Estimated by a model fitted to DFT

crystal, functional, remark, work of separation [J/m²]
cubic Fe₄N(111)/cubic YH₂(111) junction, surrogate r2SCAN+rVV10, -, 2.05
Ca(001) on V2O5(001) (shcherbinaite structure), surrogate r2SCAN+rVV10, this method failed a lab check: a work of adhesion's change between two substrates, 3.42
I-4 Zr3Te(110) on P-6m2 MoC(10-11), surrogate r2SCAN+rVV10, -, 4.27
cubic ScAl₃(100)/tetragonal ZnGa₂Se₄(001) junction, surrogate r2SCAN+rVV10, this method failed a lab check: work of separation, 1.66
tetragonal MoSi₂(001)/tetragonal PdS(110) junction, surrogate r2SCAN+rVV10, this method failed a lab check: work of separation, 1.84
C2/c SrGeO3(10-1) on I222 Ag2BaSnS4(001), surrogate r2SCAN+rVV10, -, 0.76
orthorhombic NiGe(001)/orthorhombic FeP₂(010) junction, surrogate r2SCAN+rVV10, this method failed a lab check: work of separation, 2.17
cubic HfRu(110)/hexagonal BaAg₅(0001) junction, surrogate r2SCAN+rVV10, -, 2.55
P63/mmc Hf(0001) on Fm-3m K2Te(111), surrogate r2SCAN+rVV10, this method failed a lab check: work of separation, 0.66
rhombohedral PtCoO₂(0001)/hexagonal Tm(101̄1) junction, surrogate r2SCAN+rVV10, -, 6.47
Al3Sc(111) on YPO4(100) (zircon structure), surrogate r2SCAN+rVV10, this method failed a lab check: a work of adhesion's change between two substrates, 0.84
Cmc21 Sr2Nb2O7(010) on Fm-3m Rb2Se(110), surrogate r2SCAN+rVV10, -, 0.72
hexagonal Ti(0001)/monoclinic ScAl₃N₄(010) [wurtzite (11-20)] junction, surrogate r2SCAN+rVV10, this method failed a lab check: work of separation, 2.93
tetragonal Ni₂B(110)/orthorhombic PtSi(100) junction, surrogate r2SCAN+rVV10, -, 4.43
cubic VIr₃(110)/cubic PtIn₂(111) junction, surrogate r2SCAN+rVV10, -, 3.33
orthorhombic Y₃Ge₅(010)/hexagonal Zr₂InN(0001) junction, surrogate r2SCAN+rVV10, -, 2.98
Al(001)/CaMoO₄(112), surrogate r2SCAN+rVV10, this method failed a lab check: a work of adhesion's change between two substrates, 0.67
hexagonal Ti₅Si₃(0001)/trigonal MgBr₂(0001) junction, surrogate r2SCAN+rVV10, this method failed a lab check: work of separation, 0.54
Fm-3m Pd(100) on R-3m Ti8C5(01-12), surrogate r2SCAN+rVV10, -, 4.09
hexagonal Mg(0001)/orthorhombic KO(111) junction, surrogate r2SCAN+rVV10, this method failed a lab check: work of separation, 0.26
R-3 Mo3Te4(10-11) on P42/mnm RuO2(110), surrogate r2SCAN+rVV10, -, 0.86
Im-3m V(100) on Fd-3m LaRu2(100), surrogate r2SCAN+rVV10, -, 4.61
Pnnm CaCl2(010) on I4/mmm Ca4Sb2O(001), surrogate r2SCAN+rVV10, -, 0.27
monoclinic TaSe₃(001)/SiC(110) [F4̄3m] junction, surrogate r2SCAN+rVV10, this method failed a lab check: work of separation, 0.98
cubic V₃Si(111)/hexagonal Nb₂AlC(0001) junction, surrogate r2SCAN+rVV10, -, 4.38
Pm-3n Mo3Si(111) on P63/mmc Hf(0001), surrogate r2SCAN+rVV10, -, 4.47
TaN(101̄0) [P6̄m2]/tetragonal SrHBr(001) junction, surrogate r2SCAN+rVV10, this method failed a lab check: work of separation, 0.31
P63/mmc C(0001) on P63/mmc Li3As(10-11), surrogate r2SCAN+rVV10, this method failed a lab check: work of separation, 0.46
Im-3m W(110) on I-42d MgGeAs2(001), surrogate r2SCAN+rVV10, this method failed a lab check: work of separation, 2.91
I41/amd Mo2N(001) on I4/mmm Ca4Bi2O(001), surrogate r2SCAN+rVV10, this method failed a lab check: work of separation, 1.17
cubic FeCo(110)/cubic InP(110) junction, surrogate r2SCAN+rVV10, this method failed a lab check: work of separation, 2.6
cubic Nb(110)/hexagonal TaGe₂(0001) junction, surrogate r2SCAN+rVV10, -, 4.18